Q: What does ML-r2SCAN with HSE06's shift give for amorphous Si62Ti18Co10B10 oxide (remark: a learned potential made the glass; this method failed a lab check)?
A: The predicted Tauc gap is 4.78 eV.

Q: What does ML-DFT (r2SCAN) give for amorphous (Al<sub>0.74</sub>Bi<sub>0.26</sub>)<sub>2</sub>O<sub>3</sub> (remark: a learned potential made the glass)?
A: The static dielectric constant is 12.8.

Task: estimate the ML-DFT (r2SCAN) result for the CdS (0001)/Ti<sub>5</sub>Ge<sub>3</sub> interface.
Answer: interface energy -0.47 J/m²

Task: estimate the ML-r2SCANh result for CaO<sub>5</sub>Si<sub>2</sub> in P2<sub>1</sub>/c.
Answer: electronic permittivity 2.66

Q: What does ML-r2SCAN with HSE06's shift give for amorphous potassium-silicon-arsenic-sulfur (31 at.% K, 17 at.% Si, 20 at.% As and 32 at.% S) (remark: a learned potential made the glass; this method failed a lab check)?
A: The predicted Tauc gap is 2.43 eV.

Task: estimate the ML-hybrid DFT (HSE06) result for the N<sub>6</sub>Si<sub>3</sub>Y<sub>2</sub>(11-20) surface in R-3c (from the bulk band edges).
Answer: ionization energy 5.21 eV

Q: What does ML-DFT (r2SCAN) give for the Si(011) surface in Cmcm (from the bulk band edges)?
A: The ionization energy is 4.98 eV.

Task: estimate the ML-r2SCANh result for Ag3Nb3OS2F12 in Cmcm.
Answer: electronic permittivity 3.04

Task: estimate the ML-DFT (r2SCAN) result for KNb3O6(TeO3)2 in Pbcm.
Answer: mean lattice thermal conductivity with one isotope of each element at 300 K by the Boltzmann equation in r2SCAN 1.73 W/(m K)

Task: estimate the ML-r2SCAN+rVV10 with HSE06 band edges result for orthorhombic BaZnF<sub>4</sub> (010) contacted by tetragonal FePt (100) (remark: this method failed a lab check).
Answer: electron barrier 1.13 eV

Q: What does ML-DFT (r2SCAN) give for tetragonal NbO<sub>5</sub>P?
A: The hole mass is 2.72 m_e.

Q: What does an ML model of the study of a defect (r2SCAN+rVV10, against HSE06's band edges) give for cobalt incorporated on the silver sublattice in Ag<sub>3</sub>AsS<sub>3</sub> in P2<sub>1</sub>3 (remark: further charges may be stable)?
A: The defect's formation energy in mid-gap, under the growth that favours it is 1.21 eV.